Estimates for ideal, clean interfaces

When P42/mnm CoGa3(001) on Fm-3m TbTe(100) is calculated with ML-r2SCAN+rVV10, the work of separation (WoS) is 1.64 J m⁻².